Estimates, from a fitted model

For each compound: ML-estimated average volume per atom [Å³/atom]; ML-estimated shear modulus [GPa]
Ga2NbP2 = 17.3 68
Nb4Te9Cl8 = 27 15.4
RbCa2Ta2.8V0.2O10 = 14.1 61
Rb3ErV2O8 = 17.4 25.6
Rb3VCO8 = 16.8 11.1
K3Y2Ga3O9 = 15.0 43.3
CsCr2S3 = 23 21.0
TaS = 15.6 99